* trigonal Al₄Au₃Be₁₆Ru in P3m1: ML-GGA-PBEsol electron-phonon resistivity at 300 K 17.0 uOhm cm
* VSi₂ deposited on AlGaN₂(000-1): ML-r2SCAN with HSE06 band edges (remark: this method failed a lab check) Schottky barrier to the conduction band 0.80 eV
* 2H delafossite silver aluminum oxide, La_Ag: ML-r2SCAN with HSE06 band edges (remark: further charges may be stable) (+1/0) defect level above the top of the valence band 2.60 eV
* LaZnSnAs in I4/mmm: ML-r2SCAN+rVV10 ω_p 4.45 eV
* orthorhombic NO₃PZn₂ in Pnma, Nᵢ: ML-r2SCAN with HSE06 band edges (remark: further charges may be stable) (0/-1) defect level above the top of the valence band 2.77 eV
* monoclinic AgTe₄ThY in P2₁/m: ML-r2SCAN+rVV10 electron effective mass 0.65 m₀
* SrPd2GeP in I4mm: ML-r2SCAN meta-GGA shear modulus μ 45.2 GPa
* cubic LiRh₂Sn(311) surface in Fm-3m: ML-r2SCAN meta-GGA E_vac − E_F 3.83 eV
* cubic TiN(100) covered by hexagonal WN(10-12), lattice match 2: ML-r2SCAN+rVV10 (remark: this method failed a lab check) interface separation energy 3.59 J m⁻²
* rhombohedral CdMg₂NiO₈W in R3: ML-r2SCAN meta-GGA estimated energy gap 1.34 eV
* amorphous Ge₇Si₂₁Te₇₂: an ML model of a learned potential mass density (ρ) 4.65 g/cc
* ZrGa₂ deposited on InP(001): ML-r2SCAN meta-GGA interface energy 0.37 J m⁻²